Surrogate-model predictions for possibly hypothetical materials

InAs0.8125P0.1875/AlAs0.8125P0.1875 on InAs(001) by ML-HSE06 with spin–orbit coupling (remark: this method failed a lab check) => band offset CBM(second layer) − CBM(first layer) 0.62 eV
In0.1875Al0.25Ga0.5625N/In0.25Al0.625Ga0.125N heterojunction (substrate: GaN(0001)) by ML-HSE06 with spin–orbit coupling (remark: this method failed a lab check) => band offset CBM(second layer) − CBM(first layer) 0.23 eV
In0.1875Al0.25Ga0.5625As/Hg0.5Zn0.5S0.6875Se0.3125 on GaAs(001) by ML-HSE06 with spin–orbit coupling (remark: this method failed a lab check) => band offset CBM(second layer) − CBM(first layer) -0.88 eV
InGaAs (31.25% In)/SiSn (34.375% Sn) heterojunction (substrate: GaAs(110)) by ML-HSE06 with spin–orbit coupling (remark: this method failed a lab check) => band offset CBM(second layer) − CBM(first layer) -0.07 eV
GaSb/In0.125Al0.1875Ga0.6875Sb on GaSb(110) by ML-HSE06 with spin–orbit coupling (remark: this method failed a lab check) => band offset CBM(second layer) − CBM(first layer) 0.14 eV
In0.0625Al0.25Ga0.6875As/In0.125Al0.1875Ga0.6875As heterojunction (substrate: Al0.9375Ga0.0625As(110)) by ML-HSE06 with spin–orbit coupling (remark: this method failed a lab check) => band offset CBM(second layer) − CBM(first layer) -0.09 eV
In0.1875Ga0.8125N/Mg0.25Zn0.75O on GaN(0001) by ML-HSE06 with spin–orbit coupling (remark: this method failed a lab check) => band offset CBM(second layer) − CBM(first layer) 0.51 eV
HgMgTe (37.5% Hg)/MgSeTe (75% Te) heterojunction (substrate: In0.6875Al0.3125Sb(110)) by ML-HSE06 with spin–orbit coupling (remark: this method failed a lab check) => band offset CBM(second layer) − CBM(first layer) 0.66 eV
In0.5Ga0.5As0.0625Sb0.9375/In0.0625Al0.9375As0.375Sb0.625 heterojunction (substrate: GaSb(001)) by ML-HSE06 with spin–orbit coupling (remark: this method failed a lab check) => band offset CBM(second layer) − CBM(first layer) 0.44 eV
InAs/GaAs0.5Sb0.5 on In0.375Al0.625As(001) by ML-HSE06 with spin–orbit coupling (remark: this method failed a lab check) => band offset CBM(second layer) − CBM(first layer) 0.69 eV
gallium arsenide/gallium antimonide heterojunction (substrate: AlP(001)) by ML-HSE06 with spin–orbit coupling (remark: this method failed a lab check) => band offset CBM(second layer) − CBM(first layer) -0.17 eV
InGaSb (31.25% In)/In0.3125Ga0.6875As0.5Sb0.5 heterojunction (substrate: In0.1875Al0.8125Sb(001)) by ML-HSE06 with spin–orbit coupling (remark: this method failed a lab check) => band offset CBM(second layer) − CBM(first layer) -0.37 eV
Al0.4375Ga0.5625As0.625P0.375/In0.1875Al0.3125Ga0.5P heterojunction (substrate: AlAs0.375P0.625(001)) by ML-HSE06 with spin–orbit coupling (remark: this method failed a lab check) => band offset CBM(second layer) − CBM(first layer) -0.06 eV
SiGe (81.25% Ge)/SiGe (87.5% Ge) heterojunction (substrate: Si0.5625Ge0.4375(001)) by ML-HSE06 with spin–orbit coupling (remark: this method failed a lab check) => band offset CBM(second layer) − CBM(first layer) 0.02 eV
In0.3125Ga0.6875Sb/In0.5Al0.5As0.875Sb0.125 on InP(001) by ML-HSE06 with spin–orbit coupling (remark: this method failed a lab check) => band offset CBM(second layer) − CBM(first layer) -0.20 eV
InAlP (6.25% In)/ZnMgS (18.75% Zn) heterojunction (substrate: GaAs(001)) by ML-HSE06 with spin–orbit coupling (remark: this method failed a lab check) => band offset CBM(second layer) − CBM(first layer) 0.53 eV
zinc telluride/HgMgTe (50% Hg) heterojunction (substrate: CdTe(001)) by ML-HSE06 with spin–orbit coupling (remark: this method failed a lab check) => band offset CBM(second layer) − CBM(first layer) -0.54 eV
Hg0.5625Cd0.4375S0.125Se0.875/ZnSTe (81.25% Te) heterojunction (substrate: GaSb(001)) by ML-HSE06 with spin–orbit coupling (remark: this method failed a lab check) => band offset CBM(second layer) − CBM(first layer) 1.58 eV
Zn0.5Cd0.5Se/In0.0625Al0.9375As0.5625Sb0.4375 on InP(001) by ML-HSE06 with spin–orbit coupling (remark: this method failed a lab check) => band offset CBM(second layer) − CBM(first layer) 0.79 eV
In0.1875Al0.125Ga0.6875As/Al0.25Ga0.75As0.8125P0.1875 on GaAs(001) by ML-HSE06 with spin–orbit coupling (remark: this method failed a lab check) => band offset CBM(second layer) − CBM(first layer) 0.34 eV
In0.5Al0.0625Ga0.4375As/In0.125Al0.875As0.125Sb0.875 heterojunction (substrate: Al0.3125Ga0.6875Sb(001)) by ML-HSE06 with spin–orbit coupling (remark: this method failed a lab check) => band offset CBM(second layer) − CBM(first layer) 1.27 eV
ZnS/Si0.875Ge0.125 on Ge(110) by ML-HSE06 with spin–orbit coupling (remark: this method failed a lab check) => band offset CBM(second layer) − CBM(first layer) -0.17 eV
Hg0.625Zn0.375Te/Hg0.375Cd0.625Se0.5625Te0.4375 on CdTe(001) by ML-HSE06 with spin–orbit coupling (remark: this method failed a lab check) => band offset CBM(second layer) − CBM(first layer) -0.18 eV
InAlP (75% In)/magnesium sulfide heterojunction (substrate: GaAs0.4375P0.5625(001)) by ML-HSE06 with spin–orbit coupling (remark: this method failed a lab check) => band offset CBM(second layer) − CBM(first layer) 0.36 eV
In0.0625Al0.6875Ga0.25As/In0.5625Ga0.4375As0.8125P0.1875 heterojunction (substrate: MgS(110)) by ML-HSE06 with spin–orbit coupling (remark: this method failed a lab check) => band offset CBM(second layer) − CBM(first layer) -0.49 eV
Al0.125Ga0.875As0.625P0.375/Al0.125Ga0.875Sb on GaAs(001) by ML-HSE06 with spin–orbit coupling (remark: this method failed a lab check) => band offset CBM(second layer) − CBM(first layer) -0.10 eV
InAs0.25P0.75/GaAs on In0.6Ga0.4As(001) by ML-HSE06 with spin–orbit coupling (remark: this method failed a lab check) => band offset CBM(second layer) − CBM(first layer) 0.00 eV
AlGaAs (68.75% Al)/In0.1875Ga0.8125As0.5625Sb0.4375 heterojunction (substrate: GaP0.875Sb0.125(110)) by ML-HSE06 with spin–orbit coupling (remark: this method failed a lab check) => band offset CBM(second layer) − CBM(first layer) -0.18 eV
In0.125Al0.875As0.5P0.5/germanium heterojunction (substrate: GaAs(110)) by ML-HSE06 with spin–orbit coupling (remark: this method failed a lab check) => band offset CBM(second layer) − CBM(first layer) 0.03 eV
In0.8125Al0.1875As0.5P0.5/In0.8125Ga0.1875P on InP(001) by ML-HSE06 with spin–orbit coupling (remark: this method failed a lab check) => band offset CBM(second layer) − CBM(first layer) 0.02 eV
In0.0625Ga0.9375As0.625Sb0.375/InGaSb (43.75% In) heterojunction (substrate: GaAs(001)) by ML-HSE06 with spin–orbit coupling (remark: this method failed a lab check) => band offset CBM(second layer) − CBM(first layer) -0.12 eV
InGaAs (31.25% In)/AlAsP (31.25% P) heterojunction (substrate: GaAs(001)) by ML-HSE06 with spin–orbit coupling (remark: this method failed a lab check) => band offset CBM(second layer) − CBM(first layer) 0.25 eV